Neither calculated nor measured, every value below is a machine-learned model's estimate of what the named method would find. Some random noise has been added.

For the Be (0001)/YB2 (10-11) interface after the addition of a sheet density of 5.1e14 B atoms per cm² (remark: not checked against measurements), the surrogate DFT-r2SCAN relaxed work of adhesion is 1.9 J/m^2.
For the Pt (001)-on-IrO2 (110) interface carrying S at an areal density of 10.0 nm^-2 (remark: not checked against measurements), the surrogate DFT-r2SCAN relaxed work of adhesion is 0.70 J/m^2.
[surrogate DFT-r2SCAN] The work of separation for La (111) on Hf-ended HfB2 (0001) with 1.2e15 C atoms per square centimetre between them (remark: not checked against measurements) is 3.7 J/m^2.
The surrogate DFT-r2SCAN functional places the work of separation (relaxed separated slabs minus the joined interface, per unit area, with the impurity on its preferred side) for W (110) deposited over 13.0 atoms of F per square nanometre on tungsten carbide-structured TaN (10-10) (remark: not checked against measurements) at about 0.0 J/m^2.
Surrogate DFT-r2SCAN puts the film-substrate work of separation (including relaxation, with the impurity remaining on the surface where it is more stable) for the NiAl (110)/WB (110) interface with H impurities at 1.1e15 cm⁻² (remark: not checked against measurements) at 1.6 J/m^2.
For a system consisting of Ag (001)/VC (001) with 1.4e15 atoms/cm² of Al between film and substrate (remark: this method has passed no lab check, and failed one on pairs that react), the surrogate r²SCAN+rVV10 work of separation (relaxed separated slabs minus the joined interface, per unit area, with the impurity on its preferred side) is 2.3 J/m^2.
For Pd (111)/S-ended Ti2SC (0001) with an amount of B equivalent to 3/4 ML between film and substrate (remark: not checked against measurements), the relaxed separation work expected from surrogate DFT-r2SCAN is 1.68 J/m^2.
Applied to Mg (0001) bonded to TiB (101) with a sheet density of 7.8e14 H atoms per cm² in between (remark: not checked against measurements), surrogate DFT-r2SCAN gives the work of separation (relaxed, with the impurity staying on whichever surface gives the lower energy) as about 1.34 J/m^2.
Within surrogate r²SCAN+rVV10, the relaxed work of separation for the Ag (001)/quartz-structured SiO2 (0001) stack with 9.7 atoms/nm² of Mn between the layers (remark: this method failed a lab check: a work of adhesion's change between two substrates) comes to about 0.4 J/m^2.
Evaluating the interfacial work of separation for the Cu (111)/Nb-ended NbB2 (0001) stack with O at an areal density of 13.4 nm^-2 between the layers (remark: this method has passed no lab check, and failed one on pairs that react) with surrogate r²SCAN+rVV10 gives about 1.4 J/m^2.
Surrogate r²SCAN+rVV10 predicts the relaxed interfacial work of separation for a layer of TiAl (101) on a substrate of tetragonal zirconia-structured HfO2 (101) with P at 13.4 atoms per nm² sandwiched between them (remark: this method failed a lab check: a work of adhesion's change between two substrates) to be 0.51 J/m^2.
The impurity-modified work of separation that surrogate DFT-r2SCAN assigns to CuAu (101) in contact with NaF (001) across an interface containing 8.0e14 F atoms per square centimetre (remark: not checked against measurements) is 0.0 J/m^2.
When Sb (0001) in contact with NiSi (011) across an interface containing Cr at 5.0 atoms per nm² (remark: not checked against measurements) is treated with surrogate DFT-r2SCAN, the relaxed adhesion energy (work per area to split the interface, minimized over which surface keeps the impurity) is about 1.4 J/m^2.
Turning to the interface between Ce (111) and ZrC (001) containing 1.8e14 atoms/cm² of N (remark: not checked against measurements), the surrogate DFT-r2SCAN separation energy per unit area (after relaxation, impurity kept on the side that minimizes the energy) amounts to about 2.4 J/m^2.
The predicted relaxed work of separation (impurity left on the energetically preferred surface) for an interface holding a sheet density of 9.8e14 Cl atoms per cm² between Bi (0001) and baddeleyite-structured ZrO2 (-111) (remark: not checked against measurements), using surrogate DFT-r2SCAN, is about 0.15 J/m^2.
Surrogate r²SCAN+rVV10 puts the work of separation for tetragonal zirconia-structured ZrO2 (101) coated with Cd (0001), with 0.50 ML of Zr at the boundary (remark: this method failed a lab check: a work of adhesion's change between two substrates) at 2.0 J/m^2.
The table lists the surrogate DFT-r2SCAN work of separation after relaxation for the Rh (111)/baddeleyite-structured HfO2 (001) boundary decorated with 6.3 S atoms per square nanometre (remark: not checked against measurements) as about 0.3 J/m^2.
